Machine-learning estimates, not calculations

- Ta₂Si(101)–Fe(110) interface: ML-r²SCAN+rVV10 (remark: this method has passed no lab check, and failed one on pairs that react) separation work 4.56 J/m²
- tetragonal TiSb₂(110) deposited on tetragonal TiAl(001): ML-r²SCAN+rVV10 ideal work of separation (W_sep) 3.02 J/m²
- hexagonal Ta₂GaC(0001) deposited on orthorhombic FeAl₆(001): ML-r²SCAN+rVV10 ideal work of separation (W_sep) 4.15 J/m²
- FeB-type ZrGe(110) deposited on hexagonal WN(101̄0): ML-r²SCAN+rVV10 ideal work of separation (W_sep) 1.73 J/m²
- hexagonal V₂AlC(101̄0) deposited on trigonal Sc₂C(0001): ML-r²SCAN+rVV10 ideal work of separation (W_sep) 2.18 J/m²
- I4/mmm ZrAl3(001) on P-3m1 NiTe2(0001): ML-r²SCAN+rVV10 ideal work of separation (W_sep) 1.38 J/m²
- cubic La(111) deposited on tetragonal CuAu(101): ML-r²SCAN+rVV10 ideal work of separation (W_sep) 2.76 J/m²
- hexagonal GaS(0001) deposited on orthorhombic PdF₄(100): ML-r²SCAN+rVV10 ideal work of separation (W_sep) 0.54 J/m²
- tetragonal Y₂BiO₂(001) deposited on monoclinic La₂Si₂O₇(011): ML-r²SCAN+rVV10 (remark: this method failed a lab check: work of separation) ideal work of separation (W_sep) 1.39 J/m²
- WC-type MoP(101̄1) deposited on orthorhombic LaOS(110): ML-r²SCAN+rVV10 (remark: this method failed a lab check: work of separation) ideal work of separation (W_sep) 1.45 J/m²
- tetragonal Ir₃Si(101) deposited on C15 ZrW₂(110): ML-r²SCAN+rVV10 ideal work of separation (W_sep) 5.66 J/m²
- trigonal ZrTe₂(0001) deposited on cubic TaN(100): ML-r²SCAN+rVV10 ideal work of separation (W_sep) 1.03 J/m²
- ScB₂(101̄1)–Pd(111) interface: ML-r²SCAN+rVV10 (remark: this method has passed no lab check, and failed one on pairs that react) separation work 3.94 J/m²
- Ti-terminated Ti₃AlC₂(0001)–Cu₃Au(111) interface: ML-r²SCAN+rVV10 (remark: this method has passed no lab check, and failed one on pairs that react) separation work 4.02 J/m²
- cubic Fe(110) deposited on cubic BaS(100): ML-r²SCAN+rVV10 (remark: this method failed a lab check: work of separation) ideal work of separation (W_sep) 0.95 J/m²
- InTaO₄(1̄11)–Al(111) interface: ML-r²SCAN+rVV10 (remark: this method failed a lab check: a work of adhesion's change between two substrates) separation work 1.44 J/m²
- I4/mcm Nb5Si3(100) on P63/mmc Ru(10-11): ML-r²SCAN+rVV10 ideal work of separation (W_sep) 5.28 J/m²
- Zr(0001) on BN(110) (zinc blende structure): ML-r²SCAN+rVV10 (remark: this method failed its lab check) separation work 2.7 J/m²
- orthorhombic Ir₃Si₄(100) deposited on C49 ZrSi₂(010): ML-r²SCAN+rVV10 ideal work of separation (W_sep) 3.83 J/m²
- B2 VTc(111) deposited on cubic SrSe(100): ML-r²SCAN+rVV10 (remark: this method failed a lab check: work of separation) ideal work of separation (W_sep) 1.26 J/m²
- hexagonal YB₂(101̄1) deposited on L10 MnPt(101): ML-r²SCAN+rVV10 ideal work of separation (W_sep) 2.93 J/m²
- Td-TaIrTe₄(001) deposited on emplectite BiCuS₂(001): ML-r²SCAN+rVV10 (remark: this method failed a lab check: work of separation) ideal work of separation (W_sep) 0.44 J/m²
- Fm-3m AgBr(100) on P4/nmm LaOF(101): ML-r²SCAN+rVV10 ideal work of separation (W_sep) 0.54 J/m²
- cubic NbO(100) deposited on pyrite-type PdAs₂(100): ML-r²SCAN+rVV10 ideal work of separation (W_sep) 3.18 J/m²
- fcc Pd(111) deposited on trigonal CaCd₂As₂(0001): ML-r²SCAN+rVV10 (remark: this method failed a lab check: work of separation) ideal work of separation (W_sep) 2.1 J/m²
- C40 NbGe₂(0001) deposited on cubic GaSb(100): ML-r²SCAN+rVV10 (remark: this method failed a lab check: work of separation) ideal work of separation (W_sep) 1.62 J/m²
- Pnma Nb2C(100) on P4/mmm CuAu(110): ML-r²SCAN+rVV10 ideal work of separation (W_sep) 3.07 J/m²
- trigonal TiSe₂(0001) deposited on monoclinic Nb₆C₅(111̄): ML-r²SCAN+rVV10 ideal work of separation (W_sep) 1.95 J/m²
- orthorhombic Pd₃Te₂(110) deposited on tetragonal Bi₂O₂Te(101): ML-r²SCAN+rVV10 (remark: this method failed a lab check: work of separation) ideal work of separation (W_sep) 0.92 J/m²
- β-W(110) deposited on orthorhombic Sr₂Ta₂O₇(010): ML-r²SCAN+rVV10 (remark: this method failed a lab check: work of separation) ideal work of separation (W_sep) 1.75 J/m²
- C-terminated Ti₃AlC(001)–Fe(110) interface: ML-r²SCAN+rVV10 (remark: this method has passed no lab check, and failed one on pairs that react) separation work 4.01 J/m²
- trigonal Ag₂F(011̄1) deposited on L12 HfIr₃(100): ML-r²SCAN+rVV10 ideal work of separation (W_sep) 3.23 J/m²